Neural-network predictions for possibly hypothetical materials (not first-principles results)

Calculations on Cs<sub>3</sub>BaZrSb<sub>3</sub> (Pm, no. 6) with ML-r2SCAN + spin-orbit coupling yield an energy separation of the spin-split conduction bands of 0.3 meV.